Q: What does ML-r²SCAN+rVV10 give for hexagonal V3S4 (P63/m, #176)?
A: The total magnetic moment per atom is 0.000 μ_B/atom.

Task: estimate the ML-r²SCAN+rVV10 shifted to the HSE06 gap result for orthorhombic FrRb3Se2 (Pmc21, #26).
Answer: photovoltaic efficiency limit of a 0.5 μm film from direct optical transitions 5.3 %

Task: estimate the ML-r²SCAN+rVV10 result for orthorhombic Ca2GeS4 (Cmmm, #65).
Answer: F_vib(50 K) 39.0 meV/atom

Q: What does ML-r²SCAN give for tetragonal Mo5SiN2 (I4/mcm, #140)?
A: The predicted Eg (with SOC) is 0.00 eV.

Q: What does ML-r²SCAN and HSE06 give for monoclinic Na2F3 (C2/c, #15)?
A: The intensity of the strongest IR band is 202 km/mol.

Task: estimate the ML-r²SCAN result for monoclinic NaV3O8 (P21/m, #11).
Answer: n-type DOS effective mass 5.0 m0

Q: What does ML-r²SCAN with spin–orbit coupling give for orthorhombic RbAg2Br2Cl (Fmm2, #42)?
A: The α (VB spin splitting) is 0.0908 eV Å.

Task: estimate the ML-r²SCAN result for orthorhombic In2Ru2Zn (Immm, #71).
Answer: L* value 76.1

Q: What does ML-r²SCAN give for orthorhombic Ir6ZnAl5 (Cmmm, #65)?
A: The interband contribution to ε2 at 1 eV is 15.3.

Task: estimate the ML-r²SCAN result for hexagonal As3BC3 (P63cm, #185).
Answer: minimum lattice contribution to the thermal conductivity 0.92 W m⁻¹ K⁻¹

Q: What does ML-r²SCAN give for Y6AsSe4 (Cmcm)?
A: The DFT+SOC formation energy is -1.75 eV atom⁻¹.

Task: estimate the ML-r²SCAN result for monoclinic Zr2AlN2 (C2/c, #15) (remark: probably metallic, and in good metals electrons carry most of the heat).
Answer: minimum lattice contribution to the thermal conductivity 1.60 W m⁻¹ K⁻¹

Task: estimate the ML-r²SCAN result for LaYMo2C3 (Cm).
Answer: DOS(EF) 0.326 per eV per atom

Q: What does ML-r²SCAN give for cubic Ba4Rh7Sb6 (Im-3m, #229) (remark: probably metallic, and in good metals electrons carry most of the heat)?
A: The minimum lattice contribution to the thermal conductivity is 0.568 W m⁻¹ K⁻¹.

Q: What does ML-r²SCAN shifted to the HSE06 gap give for tetragonal Cs5K2Rb10AgF18 (I-4, #82)?
A: The predicted absorption onset relative to the band gap is 1.602 eV.

Task: estimate the ML-r²SCAN+U result for tetragonal Y7ScV8O32 (I-4, #82).
Answer: maximum local magnetic moment 0.85 Bohr magnetons